Surrogate-model predictions

{"formula": "Si-I", "case": "substitutional Sb complexed with a Cr interstitial defect (Sb(Si)–Crᵢ)", "xc": "ML-HSE06 hybrid DFT", "remark": "shallow levels aren't counted", "transition level above valence band (+2/+1) [eV]": 0.7}
{"formula": "wurtzite ZnO", "case": "Ruᵢ migration, charge state +2", "xc": "surrogate r2SCAN meta-GGA", "migration barrier [eV]": 1.32}
{"formula": "alpha-Al₂O₃", "case": "Ni on the Al site complexed with Ti on the Al site (Ni(Al)–Ti(Al))", "xc": "ML-predicted HSE06 hybrid DFT", "remark": "shallow levels aren't counted", "transition level above valence band (+1/0) [eV]": 1.48}
{"formula": "α-quartz GeO2", "sg": "P3121", "case": "Ga on Ge's site next to P on O's site", "xc": "ML-estimated HSE06 hybrid DFT", "remark": "shallow levels aren't counted", "transition level above valence band (+2/+1) [eV]": 2.46}
{"formula": "zinc-blende ZnSe", "sg": "F-43m", "case": "Cu on Zn's site next to Fe on Zn's site", "xc": "ML-HSE06 hybrid DFT", "binding energy (positive if they attract) (Fermi level at the valence band's top) [eV]": 0.13}
{"formula": "bixbyite Sc₂O₃", "case": "V(Sc)-mediated La(Sc) diffusion, charge state -3", "xc": "ML-estimated HSE06 hybrid DFT", "migration barrier [eV]": 2.93}
{"formula": "zinc-blende BN", "case": "Coᵢ migration, charge state +3", "xc": "surrogate r2SCAN meta-GGA", "migration barrier [eV]": 1.88}
{"formula": "hexagonal La₂O₃", "sg": "#164", "case": "C on the La site complexed with C on the O site (C(La)–C(O))", "xc": "ML-predicted HSE06 hybrid DFT", "remark": "shallow levels aren't counted", "transition level above valence band (-1/-3) [eV]": 4.21}
{"formula": "m-HfO₂", "case": "I on the O site complexed with a Hf vacancy (I(O)–V(Hf))", "xc": "ML-predicted HSE06 hybrid DFT", "binding energy (positive if they attract) (I_O(+4) + v_Hf(+1) → I_O–v_Hf(+5)) [eV]": 6.6}
{"formula": "CuAu-I ordered In₀.₅Ga₀.₅As", "sg": "#115", "case": "Ti on the In site complexed with a H interstitial defect (Ti(In)–Hᵢ), an ordered alloy", "xc": "ML-predicted HSE06 hybrid DFT", "binding energy (positive if they attract) (Ti_In(+1) + H_i(+1) → Ti_In–H_i(+2)) [eV]": -0.25}
{"formula": "AlAs", "sg": "F-43m", "case": "N migration by the vacancy mechanism, zinc-blende, on As's site, paired with a vacancy of As, charge +1", "xc": "surrogate r2SCAN meta-GGA", "migration barrier [eV]": 2.63}
{"formula": "bulk 2H-WS₂", "case": "Crᵢ migration, charge state +1", "xc": "ML-HSE06 hybrid DFT", "migration barrier [eV]": 0.93}
{"formula": "beta-Ga2O3", "sg": "C2/m", "case": "Te on O's site next to interstitial Li", "xc": "ML-HSE06 hybrid DFT", "binding energy (positive if they attract) (Fermi level at mid-gap) [eV]": 0.2}
{"formula": "w-AlN", "case": "Mn on the Al site complexed with Nb on the Al site (Mn(Al)–Nb(Al))", "xc": "ML-HSE06 hybrid DFT", "binding energy (positive if they attract) (Mn_Al(-1) + Nb_Al(0) → Mn_Al–Nb_Al(-1)) [eV]": 0.4}
{"formula": "4H-SiC", "sg": "P63mc", "case": "Cu on C's site next to P on Si's site", "xc": "ML-estimated HSE06 hybrid DFT", "binding energy (positive if they attract) (Fermi level at mid-gap) [eV]": 1.59}
{"formula": "β-Si₃N₄", "case": "Fe on the Si site complexed with In on the Si site (Fe(Si)–In(Si))", "xc": "surrogate HSE06 hybrid DFT", "remark": "shallow levels aren't counted", "transition level above valence band (0/-1) [eV]": 0.91}
{"formula": "C", "sg": "#227", "case": "interstitial C complexed with a Fe interstitial defect (Cᵢ–Feᵢ)", "xc": "ML-estimated HSE06 hybrid DFT", "remark": "shallow levels aren't counted", "transition level above valence band (+2/+1) [eV]": 0.21}
{"formula": "ZB InP", "case": "K on the In site complexed with Mg on the In site (K(In)–Mg(In))", "xc": "ML-estimated HSE06 hybrid DFT", "binding energy (positive if they attract) (K_In(-2) + Mg_In(-1) → K_In–Mg_In(-3)) [eV]": -0.5}
{"formula": "molybdenite (MoS₂)", "sg": "#194", "case": "F on the S site complexed with Nb on the Mo site (F(S)–Nb(Mo))", "xc": "surrogate HSE06 hybrid DFT", "binding energy (positive if they attract) (F_S(+1) + Nb_Mo(-1) → F_S–Nb_Mo(0)) [eV]": 0.79}
{"formula": "CaF2", "sg": "Fm-3m", "case": "As migration by the vacancy mechanism, fluorite-type, on F's site, paired with a vacancy of F, charge +1", "xc": "estimated r2SCAN meta-GGA", "migration barrier [eV]": 2.09}
{"formula": "cubic GaAs", "case": "Te on the As site complexed with a Ni interstitial defect (Te(As)–Niᵢ)", "xc": "surrogate HSE06 hybrid DFT", "binding energy (positive if they attract) (Te_As(+1) + Ni_i(0) → Te_As–Ni_i(+1)) [eV]": 0.05}
{"formula": "diamond-cubic Ge", "sg": "Fd-3m", "case": "C on Ge's site next to interstitial K", "xc": "ML-HSE06 hybrid DFT", "binding energy (positive if they attract) (between neutral defects) [eV]": -0.05}
{"formula": "antiferrodistortive TiSrO₃", "case": "Hf on the Ti site complexed with W on the Ti site (Hf(Ti)–W(Ti))", "xc": "ML-predicted HSE06 hybrid DFT", "binding energy (positive if they attract) (Hf_Ti(0) + W_Ti(0) → Hf_Ti–W_Ti(0)) [eV]": -0.09}
{"formula": "low quartz (SiO₂)", "case": "Ca on the Si site complexed with Ga on the Si site (Ca(Si)–Ga(Si))", "xc": "ML-estimated HSE06 hybrid DFT", "binding energy (positive if they attract) (Ca_Si(0) + Ga_Si(0) → Ca_Si–Ga_Si(0)) [eV]": 1.98}
{"formula": "ceria (CeO₂)", "sg": "#225", "case": "Ga on the O site complexed with W on the Ce site (Ga(O)–W(Ce))", "xc": "estimated HSE06 hybrid DFT", "binding energy (positive if they attract) (Ga_O(0) + W_Ce(+2) → Ga_O–W_Ce(+2)) [eV]": 1.41}
{"formula": "monoclinic ZrO₂", "case": "Sr on the Zr site complexed with a Cr interstitial defect (Sr(Zr)–Crᵢ)", "xc": "ML-HSE06 hybrid DFT", "binding energy (positive if they attract) (Fermi level at the host's own trapped hole's level) [eV]": 0.01}
{"formula": "alpha-GaN", "case": "C on the Ga site complexed with an O interstitial defect (C(Ga)–Oᵢ)", "xc": "estimated HSE06 hybrid DFT", "remark": "shallow levels aren't counted", "transition level above valence band (+3/+2) [eV]": 0.11}
{"formula": "ZnGaInO₄", "sg": "#10", "case": "Ag on the In site complexed with Sn on the Zn site (Ag(In)–Sn(Zn)), an ordered alloy", "xc": "ML-HSE06 hybrid DFT", "binding energy (positive if they attract) (Ag_In(0) + Sn_Zn(+2) → Ag_In–Sn_Zn(+2)) [eV]": 0.18}
{"formula": "α-SnO", "sg": "P4/nmm", "case": "Cl on O's site next to N on O's site", "xc": "ML-estimated HSE06 hybrid DFT", "binding energy (positive if they attract) (between neutral defects) [eV]": 0.96}
{"formula": "anatase (TiO₂)", "case": "Ba on the Ti site complexed with Si on the Ti site (Ba(Ti)–Si(Ti))", "xc": "surrogate HSE06 hybrid DFT", "binding energy (positive if they attract) (Ba_Ti(0) + Si_Ti(0) → Ba_Ti–Si_Ti(0)) [eV]": 0.95}
{"formula": "zinc-blende GaP", "case": "Mnᵢ migration, charge state +1", "xc": "ML-r2SCAN meta-GGA", "migration barrier [eV]": 0.54}
{"formula": "sinoite (Si₂N₂O)", "case": "Nb on the Si site complexed with a C interstitial defect (Nb(Si)–Cᵢ)", "xc": "estimated HSE06 hybrid DFT", "remark": "shallow levels aren't counted", "transition level below conduction band (+2/+1) [eV]": 5.52}